ML-r2SCAN on a learned potential's paths predicts that Na migration by the interstitial mechanism in Na2Ho2C2TeO10 (P21/c) (charge: 1, path: the easiest) has a migration energy barrier of 0.2 eV.
ML-r2SCAN on a learned potential's paths gives silver diffusion via vacancies in AgIn2Ga (P4/mmm) (path: the easiest) a migration energy barrier of 0.5 eV.
ML-r2SCAN+rVV10 on a learned potential's paths gives interstitial magnesium (Mg_i) diffusion in MgTe (F-43m) (ion charge: 2, path: the easiest) a migration energy barrier of 0.7 eV.
ML-HSE06 on a learned potential's paths predicts that Zn migration by the vacancy mechanism in ZnGeP2 (Pna21) (charge: 2, path: the easiest) has a migration energy barrier of 1.4 eV.
ML-HSE06 on a learned potential's paths gives interstitial aluminum (Al_i) diffusion in AlBiO4 (C2/m) (ion charge: 3, path: the easiest) a migration energy barrier of 1.1 eV.
ML-HSE06 on a learned potential's paths gives fluorine diffusion via vacancies in CaAuF5 (P-1) (ion charge: -1, path: the easiest) a migration energy barrier of 0.5 eV.
ML-HSE06 on a learned potential's paths gives strontium diffusion via vacancies in SrNiMo3Se2O13 (R-3) (ion charge: 2, path: the easiest) a migration energy barrier of 2.0 eV.
ML-HSE06 on a learned potential's paths predicts that interstitial barium (Ba_i) diffusion in Ba4SnTi3O12 (I4mm) (ion charge: 2, path: the easiest) has a migration energy barrier of 0.2 eV.
ML-HSE06 on a learned potential's paths predicts that mercury diffusion via vacancies in HgO (Pbcm) (ion charge: 2, path: the easiest) has a migration energy barrier of 0.6 eV.
ML-r2SCAN on a learned potential's paths predicts that oxygen diffusion via vacancies in MgIn2O4 (Fd-3m) (ion charge: -2, path: the easiest) has a migration energy barrier of 1.1 eV.
ML-HSE06 on a learned potential's paths predicts that neodymium diffusion via vacancies in Na2Nd2PtO6 (P-1) (ion charge: 2, path: the easiest) has a migration energy barrier of 2.1 eV.
ML-r2SCAN on a learned potential's paths gives Ge migration by the vacancy mechanism in Hf2Ge3Si (Pmma) (path: the easiest) a migration energy barrier of 0.4 eV.
ML-r2SCAN on a learned potential's paths gives Ni migration by the vacancy mechanism in Ni2P (I4/mcm) (path: the easiest) a migration energy barrier of 0.9 eV.
ML-HSE06 on a learned potential's paths gives oxygen diffusion via vacancies in C4HN7O3 (P2_1/c) (ion charge: -2, path: the easiest) a migration energy barrier of 1.0 eV.
ML-r2SCAN on a learned potential's paths gives gallium diffusion via vacancies in GaN (F-43m) (ion charge: 3, path: the easiest) a migration energy barrier of 2.1 eV.
ML-r2SCAN+rVV10 on a learned potential's paths gives gadolinium diffusion via vacancies in Gd2Te3 (R-3m) (ion charge: 3, path: the easiest) a migration energy barrier of 1.4 eV.